Estimates from a network trained on simulations for known or invented materials (not calculations):

compound; symmetry; system; method; remark; result
BaLi₇HIr₄Au₃; #21; -; ML-DFT (r2SCAN); -; bulk modulus 84 GPa
Zn2MoO4(TeO3); P21; N on O's site; ML-hybrid DFT (HSE06); further charges may be stable; transition level above valence band (0/-1) 1.67 eV
VCoSb(20-23) surface; #186; -; ML-DFT (r2SCAN); -; adsorption energy of Cl by r2SCAN -2.04 eV
CoCuPb3Se4O13; I41/a; -; ML-r2SCAN+U; without LO-TO splitting; highest zone-center phonon frequency 809 cm-1
CsNaSb2; Pnma; -; ML-r2SCAN+rVV10; -; shear modulus 8.7 GPa
NaLiSn₂Te₃; #5; -; ML-DFT (r2SCAN); -; mean electron effective mass 0.30 m_e
Li₃GaF₆; #14; -; ML-DFT (r2SCAN); -; electronic permittivity 2.05
AgAlTe₂; #122; pair of Ag_Al and Al_Ag antisite defects, charge: 0; ML-DFT (r2SCAN); -; energy to exchange two nearby atoms 1.42 eV
amorphous Ge92Al8 oxide; -; -; ML-DFT (r2SCAN); a learned potential made the glass; formation energy -2.17 eV/atom
Ge₂H₂S₃(210) surface; #114; -; ML-r2SCAN+rVV10; -; surface energy 0.23 J/m2
Li₅Cu₃Mn₄O₁₂; #12; -; ML-hybrid DFT (HSE06); -; estimated band gap 1.99 eV
C7H17NaO10; P21; Na on H's site; ML-r2SCAN with HSE06 band edges; further charges may be stable; transition level above valence band (+1/0) 1.33 eV